Estimated by a model fitted to DFT

We ran ML-predicted r2SCAN+rVV10 on Ti₂AlC (0001) deposited on Be₂C (111) (remark: this method failed a lab check: work of separation) and found that its work of separation is 3.92 J/m².

We ran ML-predicted r2SCAN+rVV10 on Cmc21 Gd3GaO6(110) on F-43m GaSb(110) and found that its work of separation is 0.5 J/m².

We ran ML-predicted r2SCAN+rVV10 on RuAl (110) in contact with Nb₂O₅ (100) (remark: this method failed a lab check: a work of adhesion's change between two substrates) and found that its work of separation is 1.49 J/m².

When MgGeP₂ (001) deposited on NaBr (100) is calculated with ML-predicted r2SCAN+rVV10, the work of separation is 0.4 J/m².

We ran ML-predicted r2SCAN+rVV10 on LaRh (010) deposited on CdTe (110) (remark: this method failed a lab check: work of separation) and found that its work of separation is 1.22 J/m².

We ran ML-predicted r2SCAN+rVV10 on InTe (100) deposited on AlF₃ (011̄2) (remark: this method failed a lab check: work of separation) and found that its work of separation is 0.19 J/m².

When Zr₅Al₃C (101̄0) deposited on LaRu₂ (100) is calculated with ML-predicted r2SCAN+rVV10, the work of separation is 3.47 J/m².

We ran ML-predicted r2SCAN+rVV10 on HoHg (110) deposited on TiTe₂ (0001) and found that its work of separation is 1.33 J/m².

We ran ML-predicted r2SCAN+rVV10 on La₃TaO₇ (001) deposited on KHgF₃ (110) and found that its work of separation is 1.28 J/m².

We ran ML-predicted r2SCAN+rVV10 on Ni₃B (001) deposited on NbC (100) and found that its work of separation is 3.27 J/m².

We ran ML-predicted r2SCAN+rVV10 on Pd (100) deposited on FeAl₆ (111) and found that its work of separation is 4.66 J/m².

When Fm-3m LaTe(100) on P42/mnm MgSb2O6(100) is calculated with ML-predicted r2SCAN+rVV10 (remark: this method failed a lab check: work of separation), the work of separation is 2.59 J/m².

When WO₃ (001) deposited on Sr₂TiO₄ (001) is calculated with ML-predicted r2SCAN+rVV10, the work of separation is 0.44 J/m².

We ran ML-predicted r2SCAN+rVV10 on ThNi₂ (0001) deposited on fcc Co (111) and found that its work of separation is 3.94 J/m².

When P-3m1 TiTe2(0001) on I-42d ZnCN2(110) is calculated with ML-predicted r2SCAN+rVV10 (remark: this method failed a lab check: work of separation), the work of separation is 0.27 J/m².

When Ti (0001) deposited on RbH (110) is calculated with ML-predicted r2SCAN+rVV10 (remark: this method failed a lab check: work of separation), the work of separation is 1.3 J/m².

We ran ML-predicted r2SCAN+rVV10 on Zn (0001) in contact with rutile-structured SiO₂ (110) (remark: this method failed a lab check: a work of adhesion's change between two substrates) and found that its work of separation is 0.54 J/m².

We ran ML-predicted r2SCAN+rVV10 on Ag(001) on Sr-ended SrSnO3(010) (orthorhombic perovskite structure) (remark: this method failed a lab check: a work of adhesion's change between two substrates) and found that its work of separation is 0.84 J/m².

When Fe (110) deposited on cubic CdSe (110) is calculated with ML-predicted r2SCAN+rVV10 (remark: this method failed a lab check: work of separation), the work of separation is 1.68 J/m².

When Cu₃Sn (001) deposited on Ti₂O (011̄1) is calculated with ML-predicted r2SCAN+rVV10, the work of separation is 2.52 J/m².

We ran ML-predicted r2SCAN+rVV10 on Cs₂TeBr₆ (111) deposited on hexagonal Si₃N₄ (0001) and found that its work of separation is 0.62 J/m².

When tetragonal BaTiO₃ (110) deposited on Cu₂ZnGeSe₄ (101) is calculated with ML-predicted r2SCAN+rVV10, the work of separation is 0.65 J/m².

When Ca₃BiN (100) deposited on MgWO₄ (010) is calculated with ML-predicted r2SCAN+rVV10, the work of separation is 1.27 J/m².

We ran ML-predicted r2SCAN+rVV10 on Cu₃Au (111) in contact with NaCl (001) (remark: this method failed a lab check: a work of adhesion's change between two substrates) and found that its work of separation is 0.44 J/m².